glassy GeAsSe (atomic ratio Ge:As:Se = 37:39:24) was studied in ML-DFT (r2SCAN) (remark: a learned potential made the glass), where its static dielectric constant equals 18.6.
amorphous Si60Y35As5 oxide was studied in ML-DFT (r2SCAN) (remark: a learned potential made the glass), where its static dielectric constant equals 8.5.